Rough figures, taken from calculations and perturbed at random

We ran approximate HSE06 on N at an interstitial site in the first coordination shell of O on the C sublattice in 4H-SiC (remark: O_C–N_i(0) can rearrange into a lower defect; O_C–N_i can rearrange into a lower defect; N_i can rearrange into a lower defect) and found that its E_B (neutral) is 3.03 eV. We ran approximate HSE06 on the Si_Hf-W_Hf pair in monoclinic HfO2 [P21/c] and found that its binding energy associated with Si_Hf(+1) + W_Hf(+2) → Si_Hf–W_Hf(+3) is 0.45 eV. When a complex of substitutional Ga on the Al site and the V_Al defect at nearest-neighbour separation in θ-Al2O3 [C2/m] is calculated with approximate HSE06, the fixed-charge binding energy for Ga_Al(0) + v_Al(0) → Ga_Al–v_Al(0) is -0.29 eV. When one O atom in an interstitial position directly beside the O_i defect in monoclinic ZrO2 [P21/c] is calculated with approximate HSE06, the binding energy of the complex formed via O_i(-2) + O_i(0) → O_i–O_i(-2) is 0.58 eV.